According to ML-DFT (r2SCAN), Y2MgZn6 in Pmma has an estimated VBM–CBM gap of 0.00 eV.